Surrogate-model predictions

We ran ML-r2SCAN on the +1 state of interstitially diffusing Co in SiC (4H) and found that its long-range migration barrier is 2.21 eV.

We ran ML-estimated HSE06 on a nearest-neighbor pair of a H atom at an interstitial site and C in place of one Hf atom in monoclinic HfO2 (space group P21/c) (remark: shallow levels aren't counted) and found that its transition level above valence band (+3/+2) is 0.23 eV.

We ran ML-predicted HSE06 on a nearest-neighbor pair of an extra, interstitial Ni atom and substitutional Ta on the Zr sublattice in monoclinic ZrO2 (remark: shallow levels aren't counted) and found that its ε(-1/-2) above the valence band maximum is 5.15 eV.

When P on the Si site beside Be on the Si site in diamond cubic Si (space group Fd-3m) is calculated with ML-predicted HSE06, the energy released by the reaction Be_Si(-2) + P_Si(+1) → Be_Si–P_Si(-1) is 1.13 eV.

We ran ML-estimated r2SCAN on interstitial germanium diffusion in TiO2 (space group I41/amd) (anatase, charge 0) and found that its hopping barrier for long-range diffusion is 0.94 eV.

When a nearest-neighbor pair of Be at a Sn site and Al replacing a Sn atom in rutile SnO2 (space group P42/mnm) is calculated with ML-predicted HSE06, the energy lowering upon pairing, Al_Sn(-1) + Be_Sn(-2) → Al_Sn–Be_Sn(-3) is -0.69 eV.

When Sn at an Al site paired with an O interstitial in α-Al2O3 (space group R-3c) is calculated with ML-predicted HSE06, the complex binding energy for total charge -3 is 0.12 eV.

When W migration by the interstitial mechanism in Ga2O3 (space group C2/m) (β-phase, charge +3) is calculated with ML-estimated r2SCAN, the activation energy for migration is 1.39 eV.

We ran ML-predicted HSE06 on vacancy-mediated Te_N (V_N partner) carrying total charge +2 in AlN (space group P63mc) (wurtzite) and found that its migration barrier is 4.9 eV.

We ran ML-predicted HSE06 on Al occupying one Si site adjacent to the Sr-on-Si substitution in α-quartz SiO2 (remark: shallow levels aren't counted) and found that its 0/-1 thermodynamic level below the CBM is 5.57 eV.

We ran estimated HSE06 on Hf on Ga's site next to Zn on Ga's site in wurtzite GaN and found that its binding energy (positive if they attract) (Hf_Ga(+1) + Zn_Ga(-1) → Hf_Ga–Zn_Ga(0)) is 0.57 eV.